Calculated results with some random noise added

approximate HSE06 gives the nearest-neighbour pair of an interstitial F atom and a single Zr atom replacing Hf in m-HfO2 (remark: Zr_Hf–F_i(+1) can rearrange into a lower defect; Zr_Hf–F_i can rearrange into a lower defect; F_i(+1) can rearrange into a lower defect; F_i can rearrange into a lower defect) a complex binding energy, Zr_Hf(0) + F_i(+1) → Zr_Hf–F_i(+1) of 0.44 eV.